Crystal & Space group & System & Functional & Result \\
\hline
CuBiS2 & Pm & at 300 K & ML-r2SCAN+rVV10 & heat-capacity-weighted anharmonic phonon linewidth as a percentage of frequency 4.74 \\
rhombohedral LaTa$_6$Se$_8$ & R$\bar{3}$, rhombohedral & - & ML-DFT-r2SCAN & R at λ = 450 nm 39.3 % \\
CaLaAg & Pnma & - & ML-DFT-r2SCAN & width of the largest phonon bandgap 3 cm-1 \\
triclinic Tl$_2$MoTe$_2$O$_8$ & P$\bar{1}$, triclinic & - & ML-r2SCAN with spin–orbit coupling & spin splitting ΔE$_{VB}$ 0.00 meV \\